Estimated by a model fitted to DFT

gallium antimonide (GaSb), substitutional lanthanum on the gallium site next to a gallium vacancy defect; estimated HSE06; binding energy (positive if they attract) (between neutral defects): 0.58 eV
polar orthorhombic hafnium oxide (Pca21), substitutional beryllium on the hafnium site next to substitutional sodium on the hafnium site; ML-HSE06; binding energy (positive if they attract) (Be_Hf(-2) + Na_Hf(-3) → Be_Hf–Na_Hf(-5)): -0.53 eV
cubic Y2O3 (Ia-3), W on Y's site next to Zr on Y's site; ML-estimated HSE06; binding energy (positive if they attract) (W_Y(0) + Zr_Y(0) → W_Y–Zr_Y(0)): 0.57 eV
A-lanthanum oxide, substitutional sodium on the lanthanum site next to substitutional scandium on the lanthanum site; ML-HSE06; binding energy (positive if they attract) (between neutral defects): 0.52 eV
zinc-blende boron arsenide, diffusion of interstitial antimony, 1+ charge state; ML-predicted HSE06; migration barrier: 1.61 eV
zircon (ZrSiO4), substitutional calcium on the zirconium site next to substitutional germanium on the zirconium site; ML-estimated HSE06; binding energy (positive if they attract) (Ca_Zr(0) + Ge_Zr(0) → Ca_Zr–Ge_Zr(0)): 0.53 eV
aluminum nitride (AlN), substitutional selenium on the nitrogen site next to substitutional tellurium on the nitrogen site; surrogate HSE06; binding energy (positive if they attract) (Fermi level at the conduction band's bottom): 0.6 eV
2H-tungsten diselenide, substitutional molybdenum on the tungsten site next to substitutional zirconium on the tungsten site; ML-estimated HSE06; binding energy (positive if they attract) (Mo_W(0) + Zr_W(0) → Mo_W–Zr_W(0)): -0.05 eV
indium phosphide (InP), substitutional gallium on the phosphorus site next to substitutional tin on the indium site; estimated HSE06; binding energy (positive if they attract) (between neutral defects): 1.31 eV
gallium phosphide (GaP), gallium interstitial next to hydrogen at an interstitial site; ML-predicted HSE06; binding energy (positive if they attract) (Fermi level at the valence band's top): -0.38 eV
wurtzite BeO (P63mc), C on Be's site next to Ge on Be's site; ML-estimated HSE06; binding energy (positive if they attract) (C_Be(-2) + Ge_Be(-2) → C_Be–Ge_Be(-4)): 2.03 eV
2H-tungsten disulfide (P63/mmc), substitutional copper on the tungsten site next to substitutional hafnium on the tungsten site; estimated HSE06 (remark: shallow levels aren't counted); transition level above valence band (-2/-3): 1.21 eV